Sn₃UNdSb₂ [Fm3̄m]
functional: ML-GGA-PBEsol
shear modulus: 35.0 GPa

VNiAgO₄ [Imma]
functional: ML-r2SCAN+U
shear modulus: 39.6 GPa

W₃MoV₂Al₂ [I4mm]
functional: ML-r²SCAN
shear modulus: 101 GPa

Ni₂Ir₂VNb [Pm]
functional: ML-r²SCAN
shear modulus: 102 GPa

Cu₃Eu [Pmmn]
functional: ML-r²SCAN
shear modulus: 26.1 GPa

GaKTe₂ [I4/mcm]
functional: ML-r2SCAN+rVV10
shear modulus: 15.5 GPa

Hg₂RbCs₃Ge₂ [Cmcm]
functional: ML-r2SCAN+D4
shear modulus: 6.8 GPa

FeNbZr₃C₃ [Fd3̄m]
functional: ML-r²SCAN
shear modulus: 128 GPa

Al₅W₇ [Pbcm]
functional: ML-r²SCAN
shear modulus: 113 GPa

Ni6Ag3IrO15 [P3m1]
functional: ML-GGA-PBEsol
shear modulus: 48.6 GPa

Ti₃MnSbPd₄ [C222₁]
functional: ML-r²SCAN
shear modulus: 41.8 GPa

GdOCl [P4/nmm]
functional: ML-r²SCAN
shear modulus: 39.8 GPa

Zn₄AuMg₅ [P4/mmm]
functional: ML-r²SCAN
shear modulus: 25.7 GPa

Zn₄ZrHf₇P₂ [Cmcm]
functional: ML-r²SCAN
shear modulus: 74 GPa

KSeS₂O₈ [C2/m]
functional: ML-r2SCAN+rVV10
shear modulus: 13.3 GPa

Mg3Ni4InTi8O24 [R3]
functional: ML-r²SCAN
shear modulus: 83 GPa

PtMnMg₂ [R3m]
functional: ML-GGA-PBEsol
shear modulus: 38.6 GPa

Ba₂FrTe₃F₁₇ [P2₁/m]
functional: ML-r²SCAN
shear modulus: 12.5 GPa

Ba₅SiNi₃Ge₃ [P3̄c1]
functional: ML-r²SCAN
shear modulus: 13.4 GPa

Hf₂PtS₅ [C2/m]
functional: ML-r2SCAN+rVV10
shear modulus: 23.9 GPa

Ag₃RbCs₂P₂ [R3̄m]
functional: ML-r2SCAN+rVV10
shear modulus: 11.5 GPa

RhNi₂Co₃ [P3̄m1]
functional: ML-r²SCAN
shear modulus: 99 GPa

Dy3NaSiS7 [P63]
functional: ML-r²SCAN
shear modulus: 36.5 GPa

AlZnMg₆SbS₇ [Pm]
functional: ML-r2SCAN+rVV10
shear modulus: 23.0 GPa